Estimated by a model fitted to DFT

crystal	functional	remark	work of interfacial separation [J/m²]
I4/mmm TiH2(112) on Fd-3m MgSc2S4(110)	ML-r²SCAN+rVV10	this method failed a lab check: work of separation	1.12